Calculated results with some random noise added

- 4H-SiC, single O atom replacing C as a nearest neighbour of Ga at a site normally held by Si: approximate HSE06 0/-1 charge-state transition energy above the VBM 2.81 eV